Q: What does ML-r2SCAN+U give for SnMnF4 [C2] (at 300 K)?
A: The isotopically pure κ_ph is 1.07 W/(m K).

Task: estimate the ML-r²SCAN result for Os3LiNa2Ba9O18 [P2/c] (at 300 K).
Answer: isotopically pure κ_ph 1.82 W/(m K)

Task: estimate the ML-r²SCAN result for AuBaKTe [P4/nmm] (at 300 K).
Answer: isotopically pure κ_ph 0.77 W/(m K)

Task: estimate the ML-r2SCAN+D4 result for Nb6BeSrN2O14 [Cm].
Answer: average LTC at 300 K excluding isotope scattering, from r2SCAN Boltzmann transport calculations 2.59 W/(m K)